## NaLiMgZrF8 (I-4, no. 82)
ML-DFT-HSE06 results
energy of formation: -3.58 eV/atom

## Rb2LiVSe4 (Fddd), (010) surface, from the bulk band edges
ML-DFT-HSE06 results
ionization energy: 5.56 eV

## Cu3Pt3Ga2P2Se6 (P-42c, no. 112)
ML-r²SCAN+rVV10 results
bulk modulus: 103 GPa

## Si(110) with an YIr overlayer, with Te segregation
ML-DFT-r2SCAN results
interface energy: -0.07 J/m²

## HgMo2O2(Nb2O7)2 (P21/c)
ML-r²SCAN+U results
hole mass: 5.0 m_e

## a-Fe0.47B0.39H0.14 (mass density 2.265 g cm⁻³)
ML-r²SCAN+rVV10 results
remark: a learned potential made the glass
Young's modulus: 251 GPa

## K2AgH3 (Cmce, no. 64)
ML-DFT-r2SCAN results
hole mass: 2.13 m_e

## Tb2V2O7 (Fd-3m, no. 227)
ML-r²SCAN+U results
mean electron mass: 0.75 m_e

## Ga2AsP(110) with a Sc2Pt overlayer
ML-DFT-r2SCAN results
interface energy: -0.41 J/m²

## RbLi2Sc3O6 (P2/m, no. 10), (100)-oriented surface
ML-r²SCAN+rVV10 results
ionization energy: 3.56 eV

## K2Zn2TeO6 (C2/m, no. 12)
ML-DFT-r2SCAN results
static permittivity: 9.3

## CaTi2SnO6 (Pmc2_1, no. 26)
ML-DFT-r2SCAN results
shear modulus: 58 GPa

## B1 magnesium telluride, Te vacancy (V_Te) diffusion, ion charge: -2, path: the easiest
ML-r²SCAN on a learned potential's paths results
migration barrier: 1.45 eV

## Sr16Mg8Fe9N24 (Amm2)
ML-DFT-r2SCAN results
phonon-limited resistivity at 300 K: 137 μΩ cm

## Mg2GaAsN4 (Pmn2_1, no. 31), at T = 300 K
ML-DFT-r2SCAN results
isotopically pure lattice thermal conductivity: 60 W/(m K)

## a-Ge0.19As0.41Te0.4
ML-r²SCAN+D3 results
remark: a learned potential made the glass
estimated gap without tail states: 1.07 eV